Rough figures, taken from calculations and perturbed at random

compound & symmetry & case & method & remark & result \\
\hline
HfO2 & Pca21 & Si on Hf's site & approximate HSE06 & - & E(+1/0) − E_VBM 1.41 eV \\
hexagonal La2O3 & P-3m1 & complex of silicon on the lanthanum site and an O_i interstitial & approximate HSE06 & - & neutral complex dissociation energy 2.57 eV \\
3C-SiC & F-43m & single Si vacancy in the first coordination shell of a single Si vacancy & approximate HSE06 & v_Si–v_Si(0) can rearrange into a lower defect; v_Si–v_Si(-2) can rearrange into a lower defect & energy of the 0/-2 transition above the valence band top 2.55 eV \\
zircon, ZrSiO4 & - & interstitial H next to interstitial H & approximate HSE06 & - & energy lowering upon pairing, H_i(-1) + H_i(+1) → H_i–H_i(0) 1.32 eV \\
silicon & - & extra, interstitial Ni atom beside Sn substituting for Si & approximate HSE06 & Sn_Si–Ni_i(0) is lower with its parts further apart & charge transition level (+1/0) below the conduction band minimum 1.41 eV \\
tetragonal SrTiO3 & - & Al substituting for Ti paired with La replacing a Sr atom & approximate HSE06 & sensitive to the host's soft mode; the perfect host can distort, which the reference lacks & fixed-charge binding energy (q = 0) -0.12 eV \\
fluorite CaF2 & - & extra F atom between lattice sites as a nearest neighbour of F at an interstitial site & approximate HSE06 & - & pair binding energy at total charge -2 -0.22 eV \\
β-Si3N4 & - & extra O atom between lattice sites next to the C-on-Si substitution & approximate HSE06 & C_Si–O_i(0) can rearrange into a lower defect; C_Si–O_i can rearrange into a lower defect & binding energy for all-neutral constituents 2.17 eV \\